Note: every value here is a machine-learned estimate of the named method's result; none was calculated or measured. Some random noise has been added.

In this work, the solute segregation energy (energy with the dopant at its preferred interface site less that with it in the semiconductor) for a single Mo interstitial in the interfacial region of Er5Si3/SiGe(001) (remark: an idealized interface) at the ML-estimated r2SCAN level is -2.4 eV.
What does ML-estimated r2SCAN give for the interface segregation energy (referenced to the dopant inside the semiconductor, negative if the best interface site attracts it) of vanadium at an interstitial site at the interface of Ca on SiGe(110) (remark: an idealized interface)? -0.5 eV.
Property: interface segregation energy (lowest-energy interface site minus semiconductor bulk site); system: In at a site normally held by Ge at the interface between CoSi2 and Ge(001) (remark: an idealized interface); ML-estimated r2SCAN value: -1.14 eV.
Next is a single Ti interstitial where CaGe meets Ge(110) (remark: an idealized interface), where ML-estimated r2SCAN puts the segregation energy (final minus initial energy as the dopant leaves the semiconductor interior for the best interface site) at about -1.14 eV.
